# Estimates from a network trained on simulations for known or invented materials (not simulated directly)

Cr2AlC(0001)/Bi2O2Se(112) interface by ML-r2SCAN+rVV10 with HSE06 band edges (remark: this method failed a lab check) → electron barrier -0.56 eV
rhombohedral calcium germanide (Ca3Ge2) (R-3), migration of the calcium vacancy, path: the easiest by ML-HSE06 on a learned potential's paths → migration barrier 0.50 eV
amorphous Bi62Sb6S32 by ML-r2SCAN+D3 (remark: a learned potential made the glass) → predicted gap without tail states 1.30 eV
Li4SiMo3S7 (P-1) by ML-r2SCAN (remark: without LO-TO splitting) → highest zone-center phonon 492 cm⁻¹
orthorhombic Au2CaO4 (Fddd) by ML-HSE06 → predicted band gap 3.09 eV
a-Al0.54Hf0.46OxNy (N/(N+O) = 0.5) by ML-r2SCAN+rVV10 (remark: a learned potential made the glass) → density 6.82 g/cm³
Ba2GaSi (P21/m) by ML-r2SCAN → bulk modulus 28.8 GPa
a-Ta0.49Al0.35Ti0.16O2.07 by ML-r2SCAN (remark: a learned potential made the glass) → static dielectric constant 15.1
CaY3FeO6 (P-1) by ML-r2SCAN+U → hole mass 19.4 m_e
tetragonal strontium magnesium bismuth hydride (SrMgBiH) (P4/nmm) by ML-HSE06 → electronic permittivity 8.8
Sm3Mg2WCu2Zn (Amm2) by ML-r2SCAN → plasma frequency 2.53 eV
tetragonal Ag6CuLi2Te12Se3 (I-42m) by ML-r2SCAN+rVV10 → bulk modulus 41.9 GPa